{"compound": "LaPO4", "space_group": "I41/amd", "system": "La migration by the vacancy mechanism, charge: 3, path: the easiest", "method": "ML-r²SCAN on a learned potential's paths", "E_mig [eV]": 2.71}
{"compound": "Rh6Er2C", "space_group": "P4/mmm, #123", "system": "(1 0 0) surface plane", "method": "ML-r²SCAN", "E_vac − E_F [eV]": 4.26}
{"compound": "amorphous Ge39Te33Se28", "method": "an ML model of a learned potential", "mass density ρ_m [g/cm^3]": 4.87}
{"compound": "antimony", "space_group": "R-3m, #166", "system": "copper dissolved at low concentration", "method": "ML-r²SCAN+rVV10", "solution enthalpy referenced to the pure solute element [eV]": 1.14}